Q: What does ML-DFT (r2SCAN) give for cubic Sc6Al2CO [Fm-3m, no. 225]?
A: The A^U is 0.03.

Task: estimate the ML-r2SCAN+rVV10 result for Pr2Sm2Mn3Cu3As6S24 [C2].
Answer: A^U 0.4

Q: What does ML-DFT (r2SCAN) give for orthorhombic Ca2MgPtAl3Ge2 [Amm2, no. 38]?
A: The A^U is 0.22.

Q: What does ML-DFT (r2SCAN) give for tetragonal Ta3Ge [I422, no. 97]?
A: The A^U is 0.22.

Q: What does ML-DFT (r2SCAN) give for tetragonal TaW4Nb4 [I4/mmm, no. 139]?
A: The A^U is 0.3.

Task: estimate the ML-r2SCAN+rVV10 result for monoclinic La4GeAs2Se [P2/m, no. 10].
Answer: A^U 1.0

Q: What does ML-r2SCAN+U give for orthorhombic ordered K1.5Rb1.5InP2O8 [Cmc2_1, no. 36]?
A: The A^U is 0.4.

Task: estimate the ML-DFT (r2SCAN) result for Zr4Zn2InCoAg2 [Amm2].
Answer: A^U 0.8

Q: What does ML-r2SCAN+rVV10 give for Zn3As4N2 [Pnnm]?
A: The A^U is 0.9.

Q: What does ML-DFT (r2SCAN) give for hexagonal TaIn16Ga32Sn7 [P-6m2, no. 187]?
A: The A^U is 0.8.

Task: estimate the ML-DFT (r2SCAN) result for Nb8InGe2Sb4 [I-42m].
Answer: A^U 0.14

Task: estimate the ML-DFT (r2SCAN) result for BaGaPtSi2 [P4/nmm].
Answer: A^U 0.20

Q: What does ML-DFT (r2SCAN) give for rhombohedral La5Ag2 [R-3c, no. 167]?
A: The A^U is 0.5.

Task: estimate the ML-DFT (r2SCAN) result for monoclinic Mg2Ti2Zn6Cu11As2 [Cm, no. 8].
Answer: A^U 1.5

Q: What does ML-DFT (r2SCAN) give for triclinic Sr2V2O7 [P-1, no. 2]?
A: The A^U is 1.2.

Task: estimate the ML-DFT (r2SCAN) result for orthorhombic BeAlCrS4 [Imma, no. 74].
Answer: A^U 0.25

Task: estimate the ML-DFT (r2SCAN) result for Ac3Pt2BSn3 [P-62m].
Answer: A^U 0.14

Task: estimate the ML-DFT (r2SCAN) result for tetragonal ZnPb5Ga [P4/mmm, no. 123].
Answer: A^U 5

Task: estimate the ML-DFT (r2SCAN) result for tetragonal CoZnAl2 [P4/mmm, no. 123].
Answer: A^U 1.0

Task: estimate the ML-DFT (r2SCAN) result for monoclinic Ba3Pd4As4 [C2/m, no. 12].
Answer: A^U 0.24

Q: What does ML-DFT (r2SCAN) give for triclinic Lu5Sc11O24 [P1, no. 1]?
A: The A^U is 0.11.

Q: What does ML-DFT (r2SCAN) give for Hf2YIr3 [R-3m]?
A: The A^U is 0.8.

Q: What does ML-r2SCAN+rVV10 give for TaS4 [P4/ncc]?
A: The A^U is 2.8.

Task: estimate the ML-DFT (r2SCAN) result for BaLu2S4 [Pnma].
Answer: A^U 0.11

Q: What does ML-r2SCAN+rVV10 give for monoclinic TbTi4Be3VN10 [P2/m, no. 10]?
A: The A^U is 0.3.

Q: What does ML-DFT (r2SCAN) give for tetragonal ordered Nb2In0.5Al0.5C [P4/nmm, no. 129]?
A: The A^U is 0.17.

Q: What does ML-DFT (r2SCAN) give for Mg3TiAu4 [Pmmm]?
A: The A^U is 1.8.

Q: What does ML-DFT (r2SCAN) give for Nb3Al3TlZn5H [Pm-3m]?
A: The A^U is 0.17.

Task: estimate the ML-DFT (r2SCAN) result for Sc3Rh2Ga4 [C2/m].
Answer: A^U 0.8

Q: What does ML-r2SCAN+rVV10 give for tetragonal La2Y32Te12P9Se15 [P4mm, no. 99]?
A: The A^U is 0.8.

Q: What does ML-DFT (r2SCAN) give for monoclinic Rh(SN2)F [P2_1/m, no. 11]?
A: The A^U is 6.

Q: What does ML-DFT (r2SCAN) give for tetragonal CaNiIrGa2 [I-4m2, no. 119]?
A: The A^U is 0.3.